Mn3Hg2O8 (No. 12) by ML-r2SCAN+U -> shear modulus 41.1 GPa
VTiHfO(100) surface (No. 12) by ML-r2SCAN -> work function 3.82 eV
Mn4NbMg (No. 216) by ML-r2SCAN -> plasma frequency 2.13 eV
La5Sb4Te (No. 71), Sb diffusion via vacancies, path: the easiest by ML-r2SCAN on a learned potential's paths -> migration barrier 2.11 eV
Sb2As (No. 164) by ML-r2SCAN -> formation energy 0.06 eV/atom
Dy3Rh2Sn (P4/mmm) by ML-r2SCAN (remark: 4f levels left out) -> predicted band gap 0.00 eV
6H SiC(0001)B covered by Zn(0001) by ML-r2SCAN+rVV10 (remark: this method failed a lab check) -> work of separation 2.53 J/m²
Dy2O3 (Pbcn) by ML-r2SCAN -> mean lattice thermal conductivity with one isotope of each element at 300 K by the Boltzmann equation in r2SCAN 7.5 W/(m K)
In2SiS5 (C2/c) by ML-PBE0 -> predicted band gap 2.95 eV
La2Si2O7(001) grown on CdGeAs2(110) by ML-r2SCAN+rVV10 with HSE06 band edges -> valence offset (film less substrate) -3.38 eV
MoNb3Cs3Te8 (No. 194) by ML-r2SCAN+rVV10 -> mean lattice thermal conductivity with one isotope of each element at 300 K by the Boltzmann equation in r2SCAN 1.76 W/(m K)
Hf3Si3Ni7Ir (No. 160) by ML-r2SCAN -> shear modulus 87 GPa